At the ML-r2SCAN level, Ba$_{2}$MgRh$_{2}$ (010) in Immm shows an electron work function of 2.47 eV.